Surrogate-model predictions

crystal, theory, remark, W_sep [J/m2]
C2/c Lu2SiO5(10-1) deposited on R-3m SrNiF6(11-20), ML-r2SCAN+rVV10, -, 1.08
RuSi(110)/Sc(0001) interface, ML-r2SCAN+rVV10, "this method has passed no lab check, and failed one on pairs that react", 3.64
CaZrO3(001)/Y(0001) interface, ML-r2SCAN+rVV10, this method failed a lab check: a work of adhesion's change between two substrates, 1.79
P21/c Pd7Se2(001) on Pm-3m YMg(100), ML-r2SCAN+rVV10, -, 4.82
P6_3/mmc ScTe(10-10) deposited on P6_222 NbSi2(10-11), ML-r2SCAN+rVV10, -, 1.11
P4/nmm PaAs2(001) deposited on Fm-3m CaTe(100), ML-r2SCAN+rVV10, this method failed a lab check: work of separation, 0.4
F-43m ZnS(111)A on I41/a BaWO4(001), ML-r2SCAN+rVV10, -, 0.4
Pm-3n V3Ge(110) deposited on Pm-3m SrTiO3(110), ML-r2SCAN+rVV10, this method failed a lab check: work of separation, 2.57
P-42_1c Pd4Se(100) deposited on Pnma BaCu2Se2(001), ML-r2SCAN+rVV10, this method failed a lab check: work of separation, 2.28
P4/nmm ThOS(001) deposited on F-43m YNiSb(100), ML-r2SCAN+rVV10, -, 1.31
P4/mcc NbTe4(110) deposited on Im-3m Nb(110), ML-r2SCAN+rVV10, -, 2.39
P-31c Ti6O(0001) deposited on P6_3mc CdSe(0001)B, ML-r2SCAN+rVV10, this method failed a lab check: work of separation, 2.92
Fm-3m AgBr(110) deposited on F-43m AlAs(110), ML-r2SCAN+rVV10, -, 1.13
Pm-3m TiIr3(110) deposited on P6/mmm Li3N(10-10), ML-r2SCAN+rVV10, this method failed a lab check: work of separation, 2.66
SrVO3(110)/Ga(010) interface, ML-r2SCAN+rVV10, "this method has passed no lab check, and failed one on pairs that react", 0.99
P4/mmm TiAlN2(001) [rock salt (100)] on Fd-3m ZrW2(111), ML-r2SCAN+rVV10, -, 3.51